# A fitted model's guesses for possibly hypothetical materials

amorphous Na47Sn40Ge13 oxide | ML-r2SCAN+rVV10 (remark: a learned potential made the glass) | Young's modulus 70 GPa